Estimates, from a fitted model

# ML-estimated lattice constant a [Å]; ML-estimated elastic modulus E [GPa]; ML-estimated total thermal conductivity [W/(m K)]; ML-estimated mean atomic volume [Å³]
rhombohedral Na8O6Os (R-3) | 7.7 77 3.1 13.31
cubic Nb0.97Ti0.03FeSb (F-43m) | 6.05 220 12 17.35
rhombohedral CaOPSm (R-3m) | 4.02 130 3.5 20.0
tetragonal Cr2GdGe2 (I4/mmm) | 4.02 120 7.1 17.75
trigonal InLiSe6Ta2 (P-31c) | 6.30 47 0.69 23.7
rhombohedral AsBr6Cu (R-3) | 6.9 18 0.9 29.9
tetragonal Ba3Er2H2O5 (I4/mmm) | 4.25 110 1.8 16.55
cubic TiCoSb0.43Sn0.57 (F-43m) | 6.05 160 8 17.26
rhombohedral Ba3MgO6Pt (R-3c) | 10.1 140 1.7 15.35
rhombohedral O15Ta5Ti6 (R32) | 6.17 250 5.0 11.31
R3m BF4H6N3Si | 8.0 33 1.8 9.17
tetragonal NaNi2P2 (I4/mmm) | 3.83 120 28 14.11
cubic Hg4ORh2 (Fd-3m) | 10.0 71 10 18.35
cubic AlF6KMg (Fd-3m) | 8.0 90 3.5 12.82
P6/mmm Y2Co5Se5 | 5.02 100 2.7 17.40
P-62m Ca3Nb6Ge4O26 | 7.3 150 2.0 12.43
rhombohedral F6IrSn (R-3) | 5.28 42 2.6 14.19
rhombohedral Al5Re (R-3c) | 6.19 200 18 15.82
tetragonal BCuF5 (P4/n) | 6.9 44 3.0 11.72
tetragonal B10Ge4Nd3Ti29 (P4/nmm) | 9.5 200 9 15.34
P4/mbm Cs2(N3)Cl | 6.7 19 0.9 26.5
P4/nmm NdAgP2 | 4.02 120 15 19.92
Pn-3m Cd1.83Ni0.17O | 7.8 75 5.1 16.59
hexagonal Mg2Pd9Y (P63/mmc) | 4.41 140 38 15.92